# Learned estimates of DFT results for materials that may not exist (not simulated directly)

TiNiP (Pnma, no. 62), point defect V_P⁰, P-rich growth conditions
functional: ML-DFT (r2SCAN)
defect formation energy: 3.72 eV

KRhPaS₃ (Cmcm, no. 63), point defect V_S⁰, S-rich growth conditions
functional: ML-DFT (r2SCAN)
defect formation energy: 3.21 eV

Sr₃Al₄O₉ (P1̄, no. 2), point defect V_O⁰, O-rich growth conditions
functional: ML-DFT (r2SCAN)
defect formation energy: 6.37 eV

HfZn₁₂ (Fm3̄m, no. 225), point defect V_Hf⁰, Hf-rich growth conditions
functional: ML-DFT (r2SCAN)
defect formation energy: 2.54 eV

Ba₂GeTe (Cmcm, no. 63), point defect V_Te⁰, Te-rich growth conditions
functional: ML-r2SCAN+rVV10
defect formation energy: 4.24 eV

NaBa₃VO₆ (R3̄c, no. 167), point defect Vac_O⁰, O-rich growth conditions
functional: ML-DFT (r2SCAN)
defect formation energy: 4.71 eV

Pr2CoN3 (Immm), neutral N vacancy, N-rich
functional: ML-r2SCAN+rVV10
defect formation energy: 0.35 eV

La2AuGe3 (Fmmm), neutral Au vacancy, Au-rich
functional: ML-DFT (r2SCAN)
defect formation energy: 1.28 eV

Hf9W4Se (P63/mmc), neutral Hf vacancy, Hf-rich
functional: ML-DFT (r2SCAN)
defect formation energy: 2.74 eV

Ca₉Si₂Ge₄As₁₂ (C2/c, no. 15), point defect V_Ca⁰, Ca-rich growth conditions
functional: ML-r2SCAN+rVV10
defect formation energy: 4.73 eV

Zr₃NiAl₂N (Fd3̄m, no. 227), point defect V_N⁰, N-rich growth conditions
functional: ML-DFT (r2SCAN)
defect formation energy: 4.43 eV

ScRhO₃ (C2/c, no. 15), point defect V_Sc⁰, Sc-rich growth conditions
functional: ML-DFT (r2SCAN)
defect formation energy: 9.82 eV